Machine-learning estimates, not calculations

ML-r2SCAN predicts that the Mo_In–V_In complex carrying total charge -2 in InP (space group F-43m) (zinc-blende) has a migration energy of 1.99 eV. ML-HSE06 gives one Hf atom in place of a host Ga atom as a nearest neighbour of I on the N sublattice in wurtzite GaN (space group P63mc) (remark: shallow levels aren't counted) a +3/+1 thermodynamic level (from VBM) of 2.33 eV. ML-HSE06 predicts that one Ga atom in place of a host O atom adjacent to La at a site normally held by Hf in HfZrO4 (space group Pc) (an ordered alloy) has a binding energy of the -2 complex of 0.23 eV. ML-estimated HSE06 predicts that vacancy-mediated As_Se (V_Se partner), q = -1 in ZnSe (space group F-43m) (zinc-blende) has a long-range migration barrier of 2.39 eV. ML-predicted HSE06 predicts that the Cl-on-S substitution adjacent to interstitial Mn in bulk 2H-MoS2 has a charge-conserving binding energy for Cl_S(0) + Mn_i(0) → Cl_S–Mn_i(0) of 0.59 eV. ML-HSE06 gives Ag occupying one Zn site and substitutional Sr on the Zn site side by side in zinc-blende ZnS (space group F-43m) (remark: shallow levels aren't counted) a transition level above valence band (+1/0) of 0.05 eV. ML-predicted r2SCAN gives the +4 state of Zr_int in C (space group Fd-3m) (diamond-cubic) a rate-limiting migration barrier of 2.59 eV. estimated HSE06 gives Zr on the Hf site paired with a K_i interstitial in monoclinic HfO2 a binding energy with pair and constituents neutral of 0.36 eV. surrogate HSE06 gives the nearest-neighbour configuration of one N atom in an interstitial position and Li substituting for Mg in rock-salt MgO (remark: shallow levels aren't counted) a E(-1/-2) − E_VBM of 3.79 eV. ML-predicted HSE06 gives interstitial potassium beside a potassium atom occupying a silicon site in α-quartz SiO2 a complex binding energy with E_F at the valence band's top of -0.09 eV. ML-estimated HSE06 predicts that the La_B-Cr_i complex in h-BN (remark: shallow levels aren't counted) has a thermodynamic charge transition level (+2/+1) from the valence band of 1.83 eV. ML-predicted HSE06 predicts that the 1NN complex of one Sn atom in place of a host Ga atom with one Mn atom in an interstitial position in monoclinic Ga2O3 has a binding energy associated with Sn_Ga(+1) + Mn_i(+1) → Sn_Ga–Mn_i(+2) of -0.45 eV. ML-HSE06 gives interstitial W carrying total charge 0 in Si (space group Fd-3m) (diamond-cubic) a migration barrier of 2.09 eV. ML-HSE06 gives interstitial H with Cd occupying one Hf site as its nearest neighbour in hafnon, HfSiO4 (remark: shallow levels aren't counted) a ε(+1/0) measured down from the conduction band edge of 6.86 eV. surrogate HSE06 gives the S_O-Zr_Ge pair in quartz-type GeO2 a pair binding energy (S_O(+1) + Zr_Ge(0) → S_O–Zr_Ge(+1)) of 0.27 eV. ML-predicted HSE06 gives the V_In-O_i complex in bixbyite In2O3 a binding energy (positive if they attract) (v_In(0) + O_i(+1) → v_In–O_i(+1)) of 2 eV. ML-predicted r2SCAN gives interstitial zinc diffusion in Cu2O (space group Pn-3m) (cuprite, charge +2) a long-range migration barrier of 0.32 eV. estimated HSE06 predicts that Cu on Zn's site next to interstitial C in zincite (ZnO) has a charge-neutral pair binding energy of 0.94 eV. ML-HSE06 predicts that a complex of In on the Si site and Li at a Si site in β-Si3N4 has a complex binding energy for total charge -3 of -0.77 eV. ML-predicted HSE06 predicts that a complex of the Na interstitial and substitutional I on the O site at nearest-neighbour separation in monoclinic ZrO2 (remark: shallow levels aren't counted) has an energy of the +5/+4 transition above the valence band top of 0.11 eV. surrogate r2SCAN predicts that the +2 state of Cr_i in YF3 (space group Pnma) (orthorhombic) has a migration barrier of 1.55 eV. surrogate r2SCAN gives Ge atom at an interstitial site in the 0 charge state in WS2 (space group P63/mmc) (bulk 2H) a migration barrier of 1.01 eV. ML-estimated r2SCAN predicts that Ta-site Lu with an adjacent Ta vacancy in TaN (WC-type) has an activation energy for migration of 4.18 eV. estimated r2SCAN gives the +1 state of Cr on interstitial sites in CdTe (space group F-43m) (zinc-blende) a kinetic barrier to long-range diffusion of 0.45 eV.